Estimates for ideal, clean interfaces

[ML-predicted r²SCAN+rVV10] P63/mmc Ta4AlC3(0001) on Fd-3m MgCu2(100): work of separation = 3.53 J m⁻²
[ML-predicted r²SCAN+rVV10] fcc Cu (111) deposited on cubic HfW₂ (111): work of separation = 4.19 J m⁻²
[ML-predicted r²SCAN+rVV10] bcc K (110) deposited on cubic BaF₂ (110) (remark: this method failed a lab check: work of separation): work of separation = 0.33 J m⁻²
[ML-predicted r²SCAN+rVV10] B2 TiRe (100) deposited on tetragonal GeO₂ (100) (remark: this method failed a lab check: work of separation): work of separation = 2.78 J m⁻²
[ML-predicted r²SCAN+rVV10] hexagonal FeSn (101̄0) deposited on monoclinic Nb₂Se₃ (101̄): work of separation = 0.86 J m⁻²
[ML-predicted r²SCAN+rVV10] hexagonal V₂AlC (101̄0) deposited on monoclinic TaAs₂ (101̄): work of separation = 1.38 J m⁻²
[ML-predicted r²SCAN+rVV10] hexagonal ScB₂ (0001) deposited on CdSb-type ZnAs (010) (remark: this method failed a lab check: work of separation): work of separation = 2.5 J m⁻²
[ML-predicted r²SCAN+rVV10] tetragonal PdHg (101) deposited on monoclinic Y₂Si₂O₇ (010) (remark: this method failed a lab check: work of separation): work of separation = 0.79 J m⁻²
[ML-predicted r²SCAN+rVV10] hexagonal Pt₂Si₃ (101̄0) deposited on bcc W (100): work of separation = 4.67 J m⁻²
[ML-predicted r²SCAN+rVV10] Pnma LaCrO3(100) on F-43m AlAs(110): work of separation = 2.1 J m⁻²
[ML-predicted r²SCAN+rVV10] bcc W (110) deposited on orthorhombic YFeO₃ (100) (remark: this method failed a lab check: work of separation): work of separation = 2.56 J m⁻²
[ML-predicted r²SCAN+rVV10] Cmcm TiSi2(010) on P4/mmm MnPd(001): work of separation = 3.41 J m⁻²
[ML-predicted r²SCAN+rVV10] cubic ScSb (100) deposited on tetragonal ThOS (001) (remark: this method failed a lab check: work of separation): work of separation = 1.14 J m⁻²
[ML-predicted r²SCAN+rVV10] tetragonal Nb₃Si₂ (111) deposited on tetragonal MoO₂ (101): work of separation = 3.45 J m⁻²
[ML-predicted r²SCAN+rVV10] tetragonal Ta₄N₅ (100) deposited on orthorhombic PtGe₂ (010): work of separation = 1.97 J m⁻²
[ML-predicted r²SCAN+rVV10] MAX-phase Ti₂AlN (101̄0) deposited on hexagonal V₂AlC (101̄0): work of separation = 4.7 J m⁻²
[ML-predicted r²SCAN+rVV10] tetragonal HgCdTe₂ (100) [zincblende (110)] deposited on trigonal Sm₂O₂S (011̄1): work of separation = 0.32 J m⁻²
[ML-predicted r²SCAN+rVV10] tetragonal ZnGa₂Te₄ (100) deposited on monoclinic GaTe (201̄): work of separation = 0.19 J m⁻²
[ML-predicted r²SCAN+rVV10] P63/mmc PtSn(10-11) on Cmcm ScSi(111): work of separation = 2.65 J m⁻²
[ML-predicted r²SCAN+rVV10] hexagonal Ru (0001) deposited on monoclinic Sc₂Si₂O₇ (010) (remark: this method failed a lab check: work of separation): work of separation = 1.13 J m⁻²
[ML-predicted r²SCAN+rVV10] tetragonal Zr₅Te₄ (110) deposited on fcc Th (100): work of separation = 1.55 J m⁻²
[ML-predicted r²SCAN+rVV10] L10 NbIr (100) deposited on tetragonal W₅Si₃ (110): work of separation = 5.03 J m⁻²
[ML-predicted r²SCAN+rVV10] orthorhombic YGe₃ (010) deposited on Ruddlesden-Popper Ca₃Ti₂O₇ (100) (remark: this method failed a lab check: work of separation): work of separation = 2.18 J m⁻²
[ML-predicted r²SCAN+rVV10] orthorhombic Ta₅B₆ (010) deposited on CsCl-type PrCd (110): work of separation = 3.22 J m⁻²